Rough figures, taken from calculations and perturbed at random.

Approximate r2SCAN with HSE06 band edges puts the p-type SBH for CoSi2 in contact with Si (001), with interfacial Er (remark: this method failed its lab check; 4f levels left out) at 0.9 eV.
The entry for ScP in contact with AlGaN2 (0001) (remark: this method failed its lab check) records the approximate r2SCAN with HSE06 band edges p-type SBH as 1.67 eV.
For a system consisting of crystalline NbRe on amorphous HfO2 with 4.5 O/nm² between them (remark: a learned potential made the glass; doubtful), the approximate r2SCAN with HSE06 band edges p-type SBH is 3.97 eV.
Approximate r2SCAN with HSE06 band edges p-type SBH for Gd3Si5 in contact with Si (001), with interfacial F (remark: this method failed its lab check; 4f levels left out): about 0.83 eV.
Result for monolayer SnSe on VTe2 (remark: this method failed a lab check: a barrier's change between two contacts, against spectra), approximate r2SCAN+rVV10 with HSE06 band edges level, p-type SBH: -0.2 eV.
We consider VPt in contact with 4H-SiC (000-1) (remark: this method failed its lab check), for which the approximate r2SCAN with HSE06 band edges p-type SBH is about 2.08 eV.
The entry for Yb on CdZnTe2(001) (remark: this method failed a lab check: a barrier's change between two contacts on one III–V crystal; this method failed a lab check: a barrier's change between two nitrides or other such compounds on Si or Ge) records the approximate r2SCAN with HSE06 band edges p-type SBH as 1.22 eV.
Question: For an a-Hf0.9Sc0.1O1.67N0.19 gate dielectric on GaN (remark: a learned potential made the glass), what is the valence band step from Hf0.9Sc0.1O1.67N0.19 to GaN in approximate r2SCAN with hybrid band edges? Answer: 0.4 eV.
For the MoO2 (100) (P21/c)/Ba2MgWO6 (111) (Fm-3m) contact (remark: this method failed a lab check: a barrier's change between two metals on one substrate), the approximate r2SCAN+rVV10 with HSE06 band edges p-type SBH is about 2.4 eV.
In this work, the p-type SBH for WB2 on GaN(000-1) (remark: this method failed its lab check) at the approximate r2SCAN with HSE06 band edges level is about 3.4 eV.
When NbPt2 in contact with ZnTe (110) (remark: this method failed its lab check) is treated with approximate r2SCAN with HSE06 band edges, the p-type SBH is 0.6 eV.
Modelling TaB2 in contact with InGaP2 (001) (remark: this method failed a lab check: a barrier's change between two contacts on one III–V crystal; this method failed a lab check: a barrier's change between two nitrides or other such compounds on Si or Ge) with approximate r2SCAN with HSE06 band edges, one finds that the p-type SBH is 1.32 eV.
Property: p-type SBH; system: Ni2B in contact with AlGaSb2 (001) (remark: this method failed its lab check); approximate r2SCAN with HSE06 band edges value: 0.1 eV.
Approximate r2SCAN with HSE06 band edges | PtSn on ZnO(10-10) (remark: this method failed its lab check) | p-type SBH | 2.0 eV
The approximate r2SCAN with HSE06 band edges number for the p-type SBH of NbPd3 on Ge(110) (remark: this method failed its lab check) is about 0.2 eV.
Using approximate r2SCAN with HSE06 band edges, we find that the p-type SBH for WC in contact with Si (001) (remark: this method failed its lab check) is about 0.84 eV.
The predicted p-type SBH for Os in contact with β-Ga2O3 (001) (remark: this method failed its lab check), using approximate r2SCAN with HSE06 band edges, is about 2.75 eV.
